Estimates, from a fitted model

For each compound: ML-estimated enthalpy of formation from the elements [eV/atom]; ML-estimated mean atomic volume [Å³]
NiAl₂ -0.47, 14.57
P₂S₃ -0.25, 23.1
Zn₄Sc -0.34, 16.23
NiLa (Cmcm, no. 63) -0.27, 22.9
Rb3Sb2Br3O8F8 -1.5, 17.94
Cd₀.₈₁Mn₀.₁₉Se -0.73, 27.3
Cs₂S₃Si -1.4, 32.9
K₂GeBr₆ -1.3, 31.3
AgCsS₂ -0.67, 29.8
Ca₂SO₄ -2.7, 14.20
Li2MgF4 -3.5, 10.03
AgSe2 -0.08, 22.7
TiGeO₄ -2.6, 10.06
GdIO -3.0, 24.6
Ag₇Ga₂ -0.03, 16.65
P₉O₁₇ -2.2, 13.93